Estimated by a model fitted to DFT

Q: What does surrogate r2SCAN+rVV10 give for the YRh2(110) [Fd-3m]/PdAs2(110) [Pa-3] interface?
A: The work of separation per unit area is 3 J/m^2.

Q: What does surrogate r2SCAN+rVV10 give for Pm-3m SrMg(100) on Fm-3m Cu(100)?
A: The work of separation per unit area is 2.1 J/m^2.

Q: What does surrogate r2SCAN+rVV10 give for the Ta3Al2C(100) [P4_132]/YAg(100) [Pm-3m] interface?
A: The work of separation per unit area is 3.4 J/m^2.

Task: estimate the surrogate r2SCAN+rVV10 result for the Ti3O(0001) [P-31c]/Ni2In3(10-10) [P-3m1] interface.
Answer: work of separation per unit area 3.9 J/m^2

Q: What does surrogate r2SCAN+rVV10 give for the W5Si3(110) [I4/mcm]/Cu2ZnSiS4(010) [Pmn2_1] interface (remark: this method failed a lab check: work of separation)?
A: The work of separation per unit area is 1.5 J/m^2.

Task: estimate the surrogate r2SCAN+rVV10 result for the RuO2(100) [P4_2/mnm]/NdPt2(110) [Fd-3m] interface.
Answer: work of separation per unit area 3.4 J/m^2

Q: What does surrogate r2SCAN+rVV10 give for P63/mmc AgAlO2(11-20) on P63mc AlN(10-10)?
A: The work of separation per unit area is 2.5 J/m^2.

Task: estimate the surrogate r2SCAN+rVV10 result for the SrS2(112) [I4/mcm]/Sm2O2Te(103) [I4/mmm] interface.
Answer: work of separation per unit area 0.9 J/m^2